crystal & functional & remark & E$_{c}$ − E$_{F}$ at the interface [eV] \\
\hline
monolayer PbI$_{2}$ on a Pb(111) electrode & ML-r2SCAN+rVV10 with HSE06 band edges & this method failed a lab check & -0.30 \\
monolayer ZrS$_{2}$ on a Ta$_{2}$Se electrode & ML-r2SCAN+rVV10 with HSE06 band edges & this method failed a lab check & 0.26 \\
monolayer Sb$_{2}$Te$_{3}$ on a NbSe$_{2}$ electrode & ML-r2SCAN+rVV10 with HSE06 band edges & this method failed a lab check & 0.55 \\
monolayer MoSi$_{2}$N$_{4}$ on a Ta(111) electrode & ML-r2SCAN+rVV10 with HSE06 band edges & this method failed a lab check & -0.07 \\
monolayer PtTe$_{2}$ on an Os(0001) electrode & ML-r2SCAN+rVV10 with HSE06 band edges & this method failed a lab check & 1.02 \\
monolayer BiOCl on a VTe$_{2}$ electrode & ML-r2SCAN+rVV10 with HSE06 band edges & this method failed a lab check & 0.18 \\
monolayer BiOCl on a ZrN(100) electrode & ML-r2SCAN+rVV10 with HSE06 band edges & this method failed a lab check & -0.75 \\
monolayer MoS2 on RhTe2 & ML-r2SCAN+rVV10 with HSE06 band edges & this method failed a lab check & 0.81 \\
monolayer SnSe$_{2}$ on a PdTe$_{2}$ electrode & ML-r2SCAN+rVV10 with HSE06 band edges & this method failed a lab check & 0.17 \\
monolayer TiS$_{3}$ on a ZrSiS electrode & ML-r2SCAN+rVV10 with HSE06 band edges & this method failed a lab check & 0.33 \\
monolayer WSSe (S side down) on a Mg(0001) electrode & ML-r2SCAN+rVV10 with HSE06 band edges & this method failed a lab check & 0.34 \\
monolayer BiOI on an Au(111) electrode & ML-r2SCAN+rVV10 with HSE06 band edges & this method failed a lab check & -0.23 \\
monolayer Bi$_{2}$Se$_{3}$ on a TaC(100) electrode & ML-r2SCAN+rVV10 with HSE06 band edges & this method failed a lab check & -0.89 \\
monolayer GaTe on a Mg(10$\bar{1}$0) electrode & ML-r2SCAN+rVV10 with HSE06 band edges & this method failed a lab check & 0.38 \\
monolayer ZrS$_{3}$ on a Re(0001) electrode & ML-r2SCAN+rVV10 with HSE06 band edges & this method failed a lab check & 0.08 \\
monolayer WSSe (Se side down) on CoSi2(110) & ML-r2SCAN+rVV10 with HSE06 band edges & this method failed a lab check & 1.10 \\